A fitted model's guesses for possibly hypothetical materials

Compound & Symmetry & Case & Theory & Remark & Ionisation energy [eV] \\
\hline
Cu2ZnSiTe2Se2 & C2 & (001) surface, from the bulk band edges & ML-DFT (r2SCAN) & - & 4.85 \\
Zn2ZrO4 & Imma & (101) surface, from the bulk band edges & ML-DFT (r2SCAN) & - & 4.96 \\
Rb$_{3}$FeO$_{3}$ & P$\bar{1}$ & (102) slab, from the bulk band edges & ML-r2SCAN+U & - & 2.51 \\
CrCl2 & Pnnm & (010) surface, from the bulk band edges & ML-r2SCAN+U & - & 6.31 \\
Ca$_{3}$YP$_{3}$ & P2$_{1}$3 & (100) slab, from the bulk band edges & ML-r2SCAN+rVV10 & - & 3.81 \\
NaMn$_{4}$Cu$_{3}$Se$_{8}$O$_{32}$ & R3m & (11$\bar{2}$0) slab, from the bulk band edges & ML-hybrid DFT (HSE06) & - & 8.86 \\
ErVO4 & I41/amd & (001) surface, from the bulk band edges & ML-DFT (r2SCAN) & 4f levels left out & 7.97 \\
Ba4TaNbO9 & P63/m & (0001) surface, from the bulk band edges & ML-hybrid DFT (HSE06) & - & 4.15 \\
P$_{2}$ZnFeO$_{6}$ & P2$_{1}$/c & (111) slab, from the bulk band edges & ML-hybrid DFT (HSE06) & - & 6.40 \\
La$_{3}$Ge$_{6}$N$_{11}$ & P4bm & (100) slab, from the bulk band edges & ML-DFT (r2SCAN) & - & 4.93 \\
K14TaNbS12O48 & C2/c & (100) surface, from the bulk band edges & ML-DFT (r2SCAN) & - & 5.89 \\
NaAlIn$_{2}$Ag$_{2}$Cl$_{4}$F$_{8}$ & P2$_{1}$/c & (100) slab, from the bulk band edges & ML-hybrid DFT (HSE06) & - & 7.56 \\